## tetragonal TiCrCo2Rh2Al2 [P-4m2, no. 115]
ML-r2SCAN results
mean atomic volume: 13.0 Å^3/atom

## orthorhombic Sr4La7PrSi8 [F222, no. 22]
ML-r2SCAN results
phonon contribution to the Helmholtz free energy (T = 600 K): -188 meV/atom

## rhombohedral YMnRe [R3m, no. 160]
ML-r2SCAN results
ε″(633 nm): 26.1

## orthorhombic ordered Zn0.5Cd0.5S [Pmn21, no. 31], at 300 K
ML-r2SCAN+rVV10 results
median phonon group velocity (heat-carrying modes): 2.11 km/s